Values estimated by a neural network for known or invented materials.

Calculations on TlBaSAt (R3m) with ML-r2SCAN+rVV10 shifted to the HSE06 gap yield an optical constant n at 589 nm of 2.45. With ML-r2SCAN+rVV10 shifted to the HSE06 gap, we obtain for NaLiSn$_2$Te$_3$ (P6$_3$mc) an optical constant n at 589 nm of 4.86. With ML-r2SCAN+rVV10 shifted to the HSE06 gap, we obtain for GaSbSe$_4$ (I$\bar{4}$) an optical constant n at 589 nm of 3.34. With ML-r2SCAN shifted to the HSE06 gap, we obtain for CsLi$_2$OsO$_4$ (I$\bar{4}$m2) an optical constant n at 589 nm of 2.22.